Surrogate-model predictions

When Ti2Se(100) on a LiC(011) substrate is calculated with surrogate r2SCAN+rVV10 (remark: this method failed a lab check: work of separation), the work of separation W_sep is 1.4 J/m^2.